Machine-learning estimates, not calculations

| compound | symmetry | case | functional | remark | result |
|---|---|---|---|---|---|
| monoclinic HfO2 | P21/c | interstitial Fe next to interstitial Ni | ML-HSE06 | shallow levels aren't counted | ε(+1/0) above the valence band maximum 3.55 eV |
| 4H-SiC | - | P on C's site next to Sc on C's site | ML-estimated HSE06 | - | binding energy (positive if they attract) (P_C(+1) + Sc_C(-1) → P_C–Sc_C(0)) 0.33 eV |
| alpha-Al2O3 | - | nearest-neighbor pair of interstitial O and substitutional Li on the Al sublattice | ML-predicted HSE06 | shallow levels aren't counted | transition level above valence band (0/-1) 1.73 eV |
| HfZrO4 | Pc | Na on Zr's site next to Re on Zr's site, an ordered alloy | ML-estimated HSE06 | - | E_B (neutral) 6.53 eV |
| Si | - | mobile interstitial Bi [-1], diamond-cubic | ML-estimated r2SCAN | - | diffusion barrier 1.14 eV |
| monoclinic ZrO2 | - | complex of F replacing an O atom and a K_Zr substitution | ML-HSE06 | shallow levels aren't counted | +1/0 level relative to the VBM 0.85 eV |
| bixbyite In2O3 | - | Se in place of one O atom beside substitutional I on the O sublattice | ML-predicted HSE06 | - | energy lowering upon pairing, I_O(+1) + Se_O(+2) → I_O–Se_O(+3) -0.12 eV |